Surrogate-model predictions

1. monoclinic HfO2 [P21/c], Na_Hf-W_Hf complex: ML-HSE06 (remark: shallow levels aren't counted) -3/-4 thermodynamic level below the CBM 0.02 eV
2. wurtzite AlN, complex of a cobalt interstitial and an extra, interstitial oxygen atom: ML-estimated HSE06 (remark: shallow levels aren't counted) charge transition level (-1/-2) below the conduction band minimum 0.03 eV